Estimated by a model fitted to DFT

Formula, Functional, Remark, Interfacial work of separation [J/m²]
Sb2Te(0001) with a TiRu(100) overlayer, ML-r2SCAN+rVV10, -, 2.38
I41/a BaWO4(001) on P42/nmc Zn3P2(001), ML-r2SCAN+rVV10, -, 0.65
LiBr(100) with a Ni3Sn4(001) overlayer, ML-r2SCAN+rVV10, this method failed a lab check: work of separation, 0.37
TaGe2(0001) with a Mo5Si3(110) overlayer, ML-r2SCAN+rVV10, -, 3.78
Al(100) with a Co2AlSi2(11-20) overlayer, ML-r2SCAN+rVV10, -, 2.78
Pnma PtSi(011) on Pm-3m PaIr3(100), ML-r2SCAN+rVV10, -, 4.33
BaAgSb(10-10) with a ferroelectric orthorhombic HfO2(100) overlayer, ML-r2SCAN+rVV10, -, 0.63
I4/mcm Pt3Ge(211) on R3m NiS(11-20), ML-r2SCAN+rVV10, -, 1.87
TbVO4(110) with a CaCrO4(110) overlayer, ML-r2SCAN+rVV10, -, 1.06
Fm-3m Fe3Al(100) on P63mc InN(10-10), ML-r2SCAN+rVV10, this method failed a lab check: work of separation, 2.55
Im-3m Li(100) on P6/mmm ZrB2(11-20), ML-r2SCAN+rVV10, -, 2.35
RhF3(01-12) with a ZrB12(110) overlayer, ML-r2SCAN+rVV10, this method failed a lab check: work of separation, 2.18
Ni3Sn4(001) with a CoAl(110) overlayer, ML-r2SCAN+rVV10, -, 2.52
NaInSe2(10-14) with a hexagonal Co(0001) overlayer, ML-r2SCAN+rVV10, this method failed a lab check: work of separation, 1.41
Ca3BiN(100) with a ZrC(100) overlayer, ML-r2SCAN+rVV10, this method failed a lab check: work of separation, 1.44
NiSb(0001) with a TaIr3(100) overlayer, ML-r2SCAN+rVV10, -, 4.51